Q: What does ML-DFT-r2SCAN give for SrBiSbO6 (P-31c)?
A: The static dielectric constant ε0 is 9.9.

Task: estimate the ML-DFT-HSE06 result for Cu₄B₄OSe₇ (P1, triclinic).
Answer: static dielectric constant ε0 8.8

Task: estimate the ML-DFT-r2SCAN result for spinel HgAl₂S₄.
Answer: static dielectric constant ε0 13.7

Task: estimate the ML-r²SCAN and r²SCAN+rVV10 result for Cs6Tm2Cd3HgS10 (P-1).
Answer: static dielectric constant ε0 11.1

Task: estimate the ML-DFT-r2SCAN result for barium platinum oxide (Ba₅Pt₂O₉) (P321, trigonal).
Answer: static dielectric constant ε0 15.8

Task: estimate the ML-HSEsol result for V3Zn3Cd2Fe4S20 (P42/mnm).
Answer: static dielectric constant ε0 10.3

Task: estimate the ML-r²SCAN and HSE06 result for BaZrSb2O6 (P-3m1).
Answer: static dielectric constant ε0 11.3

Task: estimate the ML-r²SCAN0 result for Mg(BrO₃)₂·H₂O (P2₁/c, monoclinic).
Answer: static dielectric constant ε0 5.22

Task: estimate the ML-r²SCAN and HSE06 result for calcium copper aluminum oxide (Ca₃Cu₃Al₄O₁₂) (I4/mcm, tetragonal).
Answer: static dielectric constant ε0 9.9

Task: estimate the ML-DFT-HSE06 result for HgNd₆O₄(PO₄)₄ (P1̄, triclinic).
Answer: static dielectric constant ε0 13.6

Q: What does ML-PBEsol+U give for Y36W5MoO72 (P-1)?
A: The static dielectric constant ε0 is 22.5.

Task: estimate the ML-DFT-r2SCAN result for Gd2ZrO5 (Cmc21).
Answer: static dielectric constant ε0 13.1

Q: What does ML-r²SCAN and HSE06 give for CaSnOTe (P6₃mc, hexagonal)?
A: The static dielectric constant ε0 is 24.8.

Task: estimate the ML-r²SCAN+U and HSE06 result for CoSO₄·Ag₂O (C2/c, monoclinic).
Answer: static dielectric constant ε0 9.3

Q: What does ML-r²SCANh give for Li₇Mg₉Pa₃InSe₂₀ (P1̄, triclinic)?
A: The static dielectric constant ε0 is 20.0.

Q: What does ML-r²SCANh give for Sr2PH (R-3m)?
A: The static dielectric constant ε0 is 14.5.